Surrogate-model predictions

ML-predicted r²SCAN+rVV10 run on YZn(110) with a CoGe(100) overlayer finished: work of separation = 3.6 J/m²
ML-predicted r²SCAN+rVV10 run on SnTe(100) with a NbTe₄(110) overlayer (remark: this method failed a lab check: work of separation) finished: work of separation = 0.3 J/m²
ML-predicted r²SCAN+rVV10 run on TiO₂(100) [P4₂/mnm] with a Ti₃AlC(100) overlayer (remark: this method failed a lab check: work of separation) finished: work of separation = 2.2 J/m²
ML-predicted r²SCAN+rVV10 run on ZrSi₂(021) with a LaH₂(110) overlayer finished: work of separation = 1.6 J/m²
ML-predicted r²SCAN+rVV10 run on W₂B(001) with a MoN(101̄0) overlayer finished: work of separation = 5.5 J/m²
ML-predicted r²SCAN+rVV10 run on Lu(101̄0) with a TiB₂(101̄2) overlayer finished: work of separation = 4.4 J/m²
ML-predicted r²SCAN+rVV10 run on tetragonal BaTiO₃(110) with a Ca₃WO₆(101̄) overlayer finished: work of separation = 2.5 J/m²
ML-predicted r²SCAN+rVV10 run on LaSF(001) with a fcc Co(100) overlayer (remark: this method failed a lab check: work of separation) finished: work of separation = 1.9 J/m²
ML-predicted r²SCAN+rVV10 run on LuRh₂(111) with a FeNi(101) overlayer finished: work of separation = 4.4 J/m²
ML-predicted r²SCAN+rVV10 run on Hf(0001) with a LaGa₂(101̄1) overlayer finished: work of separation = 2.8 J/m²
ML-predicted r²SCAN+rVV10 run on TiAl₃(001) with a LuS(100) overlayer finished: work of separation = 2.7 J/m²
ML-predicted r²SCAN+rVV10 run on Ti₂N(111) with a W₂C(101) overlayer finished: work of separation = 4.4 J/m²
ML-predicted r²SCAN+rVV10 run on P-62m NaO(0001) on Pbcm TlF(001) finished: work of separation = 0.6 J/m²
ML-predicted r²SCAN+rVV10 run on CuGaSe₂(101) with a Cr₃C(001) overlayer (remark: this method failed a lab check: work of separation) finished: work of separation = 2.8 J/m²
ML-predicted r²SCAN+rVV10 run on K₃AuO(100) with a Nb₅Si₃(100) overlayer (remark: this method failed a lab check: work of separation) finished: work of separation = 2.1 J/m²
ML-predicted r²SCAN+rVV10 run on BeF₂(101̄1) with a LaSn₃(110) overlayer (remark: this method failed a lab check: work of separation) finished: work of separation = 1 J/m²
ML-predicted r²SCAN+rVV10 run on Mg₂NF(001) with a TiRe(100) overlayer (remark: this method failed a lab check: work of separation) finished: work of separation = 2.1 J/m²
ML-predicted r²SCAN+rVV10 run on Im-3m Ta(110) on Cmcm FeAl6(111) finished: work of separation = 3.8 J/m²
ML-predicted r²SCAN+rVV10 run on ZnSiO₃(110) with a Lu(101̄1) overlayer (remark: this method failed a lab check: work of separation) finished: work of separation = 2.9 J/m²
ML-predicted r²SCAN+rVV10 run on TiRu(111) with a Sn(101) overlayer finished: work of separation = 3.6 J/m²
ML-predicted r²SCAN+rVV10 run on AgCl(100) with a Rb₂S(110) overlayer finished: work of separation = 0.8 J/m²
ML-predicted r²SCAN+rVV10 run on monoclinic HfO₂(111) with a CuAl₂(101) overlayer (remark: this method failed a lab check: work of separation) finished: work of separation = 1.4 J/m²
ML-predicted r²SCAN+rVV10 run on Imma BaAg2(011) on Pnma Mg2SiO4(100) (remark: this method failed a lab check: work of separation) finished: work of separation = 1.4 J/m²
ML-predicted r²SCAN+rVV10 run on I-42d CuInTe2(110) on R-3m KHoS2(10-14) finished: work of separation = 0.5 J/m²
ML-predicted r²SCAN+rVV10 run on P-6m2 WN(0001) on R-3m Ba3Nb2O8(0001) (remark: this method failed a lab check: work of separation) finished: work of separation = 0.9 J/m²
ML-predicted r²SCAN+rVV10 run on TaMoN(001) with a W₅Si₃(100) overlayer finished: work of separation = 1.9 J/m²
ML-predicted r²SCAN+rVV10 run on R-3m Y2C(0001) on R-3m RbHoS2(0001) (remark: this method failed a lab check: work of separation) finished: work of separation = 0.2 J/m²
ML-predicted r²SCAN+rVV10 run on SiC₂N₄(110) with a Ta₅B₆(010) overlayer (remark: this method failed a lab check: work of separation) finished: work of separation = 0.8 J/m²
ML-predicted r²SCAN+rVV10 run on P63/mmc Zr(0001) on Cmcm HfSi2(021) finished: work of separation = 3.8 J/m²
ML-predicted r²SCAN+rVV10 run on Bi(0001) coating on B-terminated aluminium diboride-type MgB₂(101̄4) (remark: this method has passed no lab check, and failed one on pairs that react) finished: work of separation = 0.7 J/m²
ML-predicted r²SCAN+rVV10 run on Pm-3m TiTc(110) on Fm-3m Pt(100) finished: work of separation = 5.7 J/m²
ML-predicted r²SCAN+rVV10 run on RbLuO₂(101̄4) with a CaCd₂P₂(0001) overlayer finished: work of separation = 0.7 J/m²